Estimated by a model fitted to DFT

ML-estimated HSE06 run on monoclinic gallia, F-Ta pair (F_O–Ta_Ga) finished: binding energy (energy released on pairing) for Fermi level at the host's own trapped hole's level = -1.01 eV
ML-predicted HSE06 run on α-aluminium oxide, N-K pair (N_O–K_i) finished: binding energy (energy released on pairing) for n-type limit, E_F = E_c = 0.13 eV
ML-estimated HSE06 run on zinc monoxide, Sb-Sc pair (Sb_Zn–Sc_Zn) finished: binding energy (energy released on pairing) for (Sb_Zn–Sc_Zn)^••• formed from Sb_Zn^•• + Sc_Zn^• = -0.84 eV
surrogate HSE06 run on monoclinic ZrO2 (P21/c), F on O's site next to W on Zr's site finished: binding energy (energy released on pairing) for neutral defects = 0.59 eV
ML-estimated HSE06 run on α-quartz GeO2 (P3121), Cu on Ge's site next to S on O's site (remark: shallow levels aren't counted) finished: ε(2-/3-) − E_v = 4.56 eV
ML-predicted HSE06 run on gallium monoarsenide, Ga-site Cu complexed with vanadium in an interstitial position finished: binding energy (energy released on pairing) for (Cu_Ga–vanadium_i)^× formed from Cu_Ga′ + vanadium_i^• = 1.43 eV
ML-HSE06 run on hafnon (hafnium(IV) silicate), In-Sn pair (In_Si–Sn_Si) (remark: shallow levels aren't counted) finished: E_c − ε(+/0) = 6.83 eV
ML-predicted HSE06 run on 4H-carborundum, Au-O pair (Au_C–O_C) finished: binding energy (energy released on pairing) for (Au_C–O_C)^× formed from Au_C′ + O_C^• = 2.32 eV
estimated r2SCAN run on YF3 (Pnma), Ta migration by the interstitial mechanism, orthorhombic, charge +5 finished: migration barrier = 2.4 eV
ML-estimated HSE06 run on aluminium nitride, Cd-Cd pair (Cd_Al–Cd_Al) (remark: shallow levels aren't counted) finished: ε(-/2-) − E_v = 1.77 eV
ML-HSE06 run on magnesium monoxide, Mn_i migration, +3 charge state finished: migration barrier = 0.88 eV
ML-predicted HSE06 run on monoclinic HfO2 (P21/c), Ta on Hf's site next to interstitial Co finished: binding energy (energy released on pairing) for (Ta_Hf–Co_i)^•• formed from Ta_Hf^• + Co_i^• = -0.13 eV
estimated r2SCAN run on wurtzite beryllium monoxide, diffusion of the C_O-v_O complex, neutral finished: migration barrier = 3.3 eV
ML-predicted HSE06 run on α-quartz SiO2 (P3221), As on O's site next to interstitial O (remark: shallow levels aren't counted) finished: ε(0/-) − E_v = 4.37 eV
surrogate HSE06 run on zinc-blende InP (F-43m), Mg on In's site next to interstitial C finished: binding energy (energy released on pairing) for (Mg_In–C_i)′ formed from Mg_In′ + C_i^× = 0.46 eV
ML-predicted HSE06 run on CuAu-I ordered In0.5Ga0.5As (P-4m2, #115), Fe-Re pair (Fe_In–Re_In), ordered alloy structure (remark: shallow levels aren't counted) finished: ε(+/0) − E_v = 0.4 eV
surrogate r2SCAN run on ZnS (F-43m), W migration by the interstitial mechanism, zinc-blende, charge +2 finished: migration barrier = 1.21 eV
ML-r2SCAN run on Pt (Fm-3m), Ag migration by the vacancy mechanism, fcc, on Pt's site, paired with a vacancy of Pt finished: migration barrier = 1.4 eV
ML-HSE06 run on cassiterite (tin(IV) oxide), C-H pair (C_O–H_i) finished: binding energy (energy released on pairing) for (C_O–H_i)^× formed from C_O′ + H_i^• = 1.15 eV
ML-estimated HSE06 run on zinc monoselenide, Si-Sr pair (Si_Zn–Sr_Zn) finished: binding energy (energy released on pairing) for (Si_Zn–Sr_Zn)^•• formed from Si_Zn^•• + Sr_Zn^× = 0.23 eV
ML-estimated HSE06 run on 2H-tungsten(IV) selenide, N-Na pair (N_Se–Na_W) finished: binding energy (energy released on pairing) for (N_Se–Na_W)^× formed from N_Se^× + Na_W^× = 0.89 eV
ML-HSE06 run on zirconium(IV) silicate (I41/amd, #141), Ca-K pair (Ca_Si–K_Zr) finished: binding energy (energy released on pairing) for (Ca_Si–K_Zr)′′′ formed from Ca_Si′′ + K_Zr′ = 0.95 eV
ML-estimated r2SCAN run on garnet Y3Al5O12, Br_i migration, +3 charge state finished: migration barrier = 1.41 eV
ML-estimated HSE06 run on gallium mononitride, As-Cu pair (As_N–Cu_Ga) finished: binding energy (energy released on pairing) for (As_N–Cu_Ga)^× formed from As_N^× + Cu_Ga^× = 1.66 eV
ML-r2SCAN run on cuprite dicopper oxide, Ru_i migration, +1 charge state finished: migration barrier = 0.68 eV
ML-HSE06 run on rutile titanium(IV) oxide, Mo_i migration, +4 charge state finished: migration barrier = 1.64 eV
estimated HSE06 run on indium gallium zinc oxide (P2/m, #10), Be-F pair (Be_In–F_O), ordered alloy structure (remark: shallow levels aren't counted) finished: ε(2+/+) − E_v = 0.07 eV
estimated HSE06 run on rhombohedral LaAlO3 (R-3c), Na on Al's site next to Ni on Al's site (remark: shallow levels aren't counted) finished: ε(-/2-) − E_v = 1.36 eV
ML-predicted HSE06 run on gallium monophosphide, Sc-N pair (Sc_Ga–N_i) (remark: shallow levels aren't counted) finished: ε(+/0) − E_v = 0.41 eV
ML-estimated HSE06 run on ordered Hf0.5Zr0.5O2 (Pc, #7), P-vacancy pair (P_O–v_Zr), ordered alloy structure finished: binding energy (energy released on pairing) for (P_O–v_Zr)^••• formed from P_O^••••• + v_Zr′′ = 7.11 eV
surrogate HSE06 run on elemental silicon, substitutional C impurity complexed with a substitutional vanadium impurity (remark: shallow levels aren't counted) finished: ε(0/-) − E_v = 0.86 eV
estimated r2SCAN run on GaSb (F-43m), Ca migration by the vacancy mechanism, zinc-blende, on Ga's site, paired with a vacancy of Ga, charge +2 finished: migration barrier = 1.81 eV